# Values estimated by a neural network for materials that may not exist

ML-r²SCAN+rVV10 predicts that sumanene (I-42d) has an effective mass of holes of 5 mₑ.

ML-DFT-HSE06 predicts that a (10-1)-oriented surface of V3PbF8 (Pm) (from the bulk band edges) has a valence band maximum below the vacuum level of 4.5 eV.

ML-DFT-r2SCAN predicts that a (10-12)-oriented surface of Y2Cu6Zn (P-3m1) has a work function φ of 3.7 eV.

ML-DFT-r2SCAN gives ZrRh2Pd4P4 (Pm) a shear modulus G of 55 GPa.

ML-DFT-HSE06 predicts that potassium bromide (Fm-3m) has a predicted band-gap energy of 5.7 eV.

ML-r²SCAN+rVV10 predicts that Cs14La7Ce7ZrSe32 (P2/c) has an effective mass of holes of 29 mₑ.

ML-HSE06 on a learned potential's paths gives diffusion of interstitial Ca in calcium selenide (Fm-3m) (ion charge: 2, path: the easiest) a barrier height for migration of 0.9 eV.

ML-r²SCAN with HSE06's shift predicts that amorphous P77La23 oxide (remark: a learned potential made the glass; this method failed a lab check) has a predicted E_Tauc of 6.9 eV.

ML-DFT-r2SCAN gives Gd3Y2Ag6Pd (P-62m) a bulk modulus of 73 GPa.

ML-r²SCAN+rVV10 predicts that the YAlO3(100)–RuAl(110) interface (remark: this method failed a lab check) has a work of separation (WoS) of 1.6 J m⁻².

ML-DFT-HSE06 gives a Br substitutional on O in titania (P21/c) (remark: further charges may be stable) a (+/0) thermodynamic transition level above the valence band edge of 3.4 eV.

ML-r²SCAN+rVV10 with HSE06 band edges gives the Ti3O(0001)/BaSi2O5(100) interface (remark: this method failed a lab check) a Schottky barrier to the conduction band of 1.0 eV.